Task: estimate the ML-r2SCAN+rVV10 result for PtRh3Se8 [C2/m, No. 12].
Answer: compression modulus 68 GPa

Task: estimate the ML-r²SCAN result for AuGa2Hf [P4/mmm, No. 123].
Answer: compression modulus 130 GPa

Task: estimate the ML-r²SCAN result for NbPd6Sb [P4/mmm, No. 123].
Answer: compression modulus 180 GPa

Q: What does ML-r²SCAN give for ordered Rb0.25Na0.75Bi [Cm, No. 8]?
A: The compression modulus is 16.1 GPa.

Task: estimate the ML-r²SCAN result for Y2Ti6Mn4Ge5 [I4/mmm].
Answer: compression modulus 95 GPa

Q: What does ML-r²SCAN give for CrPt3Si4Sr2 [P-4m2, No. 115]?
A: The compression modulus is 113 GPa.

Q: What does ML-r2SCAN+rVV10 give for CdAgPt2S8 [I41cd]?
A: The compression modulus is 72 GPa.

Task: estimate the ML-r2SCAN+rVV10 result for Pd3S2 [R32].
Answer: compression modulus 122 GPa

Task: estimate the ML-r²SCAN result for Pb7Mn2Si6O21 [R-3].
Answer: compression modulus 55 GPa

Q: What does ML-r²SCAN give for LiMgPdSn [F-43m, No. 216]?
A: The compression modulus is 81 GPa.

Task: estimate the ML-GGA-PBEsol result for La14AlPd11 [I422].
Answer: compression modulus 64 GPa

Task: estimate the ML-r2SCAN+rVV10 result for CuMgPtSe4 [I-4, No. 82].
Answer: compression modulus 53 GPa

Q: What does ML-r²SCAN give for Cu4Ni3Ru8Zn [P2/m, No. 10]?
A: The compression modulus is 235 GPa.

Task: estimate the ML-r2SCAN+rVV10 result for C10H8I3N2Ga [P-1].
Answer: compression modulus 11.0 GPa

Task: estimate the ML-r²SCAN result for AgNiTi6 [P-6m2, No. 187].
Answer: compression modulus 124 GPa

Task: estimate the ML-r²SCAN result for AlHf2O8Ta [P2, No. 3].
Answer: compression modulus 208 GPa

Q: What does ML-GGA-PBEsol give for K4CaMg3Ta8 [Immm]?
A: The compression modulus is 24.0 GPa.

Q: What does ML-r2SCAN+U give for BiCa6ScSr2 [I4/mcm, No. 140]?
A: The compression modulus is 20.8 GPa.

Task: estimate the ML-r²SCAN result for Cr10Ni5RbV14 [I4mm, No. 107].
Answer: compression modulus 92 GPa

Task: estimate the ML-r2SCAN+rVV10 result for Cl12KrSb2 [P-1, No. 2].
Answer: compression modulus 10.6 GPa

Task: estimate the ML-r²SCAN result for Sc2Te3 [R-3m].
Answer: compression modulus 21.1 GPa

Q: What does ML-r2SCAN+U give for Br2OU [Pbam, No. 55]?
A: The compression modulus is 25.3 GPa.

Q: What does ML-r2SCAN+rVV10 give for O7Ta2Ti [P-1, No. 2]?
A: The compression modulus is 166 GPa.

Task: estimate the ML-r2SCAN+rVV10 result for AgBa4Se3 [Pmmm, No. 47].
Answer: compression modulus 35.0 GPa